Estimated by a model fitted to DFT

ZnS in F-43m, interstitial fluorine diffusion, zinc-blende, charge +1 / ML-predicted r2SCAN / energy barrier for diffusion (excluding formation): 1.26 eV
hexagonal La2O3, Br(O) diffusing via V(O) carrying total charge +1 / ML-r2SCAN / energy barrier for diffusion (excluding formation): 2.58 eV
anatase TiO2, vacancy-assisted Ni on Ti sites (with V_Ti), q = -2 / estimated HSE06 / hopping barrier for long-range diffusion: 2.26 eV
wurtzite BeO, Pt in interstitial configuration [+2] / ML-predicted r2SCAN / migration barrier: 1.68 eV
zinc-blende ZnTe, Hf interstitial with charge +1 / ML-r2SCAN / hopping barrier for long-range diffusion: 1.62 eV
InGaAs2, +2 state of Re(i), ordered zinc-blende / ML-predicted HSE06 / activation energy for migration: 1.03 eV
SiO2, diffusing B interstitials with charge +1, α-quartz / surrogate r2SCAN / hopping barrier for long-range diffusion: 1.47 eV
AlN, Mo in interstitial configuration with charge +4, wurtzite / ML-HSE06 / migration energy: 2.21 eV
GeO2, +1 state of interstitially diffusing Pd, rutile / ML-estimated HSE06 / diffusion barrier: 0.39 eV
CaF2, vacancy-mediated Nb_Ca (V_Ca partner) in charge state +1, fluorite-type / ML-HSE06 / migration barrier: 2.66 eV
Ti in P63/mmc, Be substituting Ti and migrating via a Ti vacancy, hcp / surrogate r2SCAN / kinetic barrier to long-range diffusion: 0.88 eV
ZrSiO4 in I41/amd, interstitial Se diffusion, zircon-type, charge +2 / ML-estimated r2SCAN / migration barrier: 1.03 eV
wurtzite ZnO, Ru(i)(+3) / estimated HSE06 / migration barrier: 1.22 eV
LiTaO3 in R3c, interstitial Nb diffusion, rhombohedral, charge +3 / ML-estimated HSE06 / kinetic barrier to long-range diffusion: 2.66 eV
ZrO2, C(O) diffusing via V(O) with charge +2, monoclinic / ML-estimated r2SCAN / migration barrier: 2.26 eV
Y3Al5O12 in Ia-3d, mobile interstitial La with charge +3, garnet / ML-r2SCAN / migration enthalpy: 1.67 eV
Sc2O3 in Ia-3, N(i) with charge -1, bixbyite / ML-estimated HSE06 / migration barrier: 1.58 eV
Al2O3 in C2/m, Ni_Al + V_Al complex [-2], θ-phase / ML-predicted HSE06 / activation energy for migration: 2.72 eV
C, Br in interstitial configuration [+3], diamond-cubic / ML-predicted r2SCAN / energy barrier for diffusion (excluding formation): 5.35 eV
GaN, interstitial Se carrying total charge +2, wurtzite / ML-r2SCAN / kinetic barrier to long-range diffusion: 1.19 eV
InP in F-43m, interstitial Cd diffusion, zinc-blende, charge +2 / ML-estimated HSE06 / migration barrier: 0.79 eV
SiC in P63mc, interstitial In diffusion, 4H, charge +1 / ML-predicted HSE06 / migration barrier: 2.29 eV
In2O3, P_In + V_In complex [-1], bixbyite / ML-r2SCAN / migration barrier: 2.76 eV
ZrN, Te_Zr + V_Zr complex, rock-salt / surrogate r2SCAN / hopping barrier for long-range diffusion: 3.62 eV
GaSb in F-43m, vacancy-mediated C diffusion, zinc-blende, on Ga's site, paired with a vacancy of Ga, charge -1 / surrogate r2SCAN / migration barrier: 2.33 eV
bixbyite Y2O3, W interstitial carrying total charge +3 / ML-r2SCAN / activation energy for migration: 2.2 eV
HfO2, As_O with a neighbouring V_O in charge state -1, monoclinic / surrogate HSE06 / migration energy: 3.42 eV
Rh in Fm-3m, Zr migration by the vacancy mechanism, fcc, on Rh's site, paired with a vacancy of Rh / surrogate r2SCAN / diffusion barrier: 1.87 eV
SiGe, ordered as zinc blende (the real alloy is random), 0 state of interstitial Au / estimated r2SCAN / migration energy: 0.48 eV
WSe2 in P63/mmc, B on interstitial sites [+1], bulk 2H / surrogate HSE06 / activation energy for migration: 1.12 eV
BN in F-43m, diffusing Cr interstitials with charge +2, zinc-blende / ML-r2SCAN / energy barrier for diffusion (excluding formation): 2.56 eV
Si3N4, Zn_int, q = +2, β-phase / ML-HSE06 / hopping barrier for long-range diffusion: 0.09 eV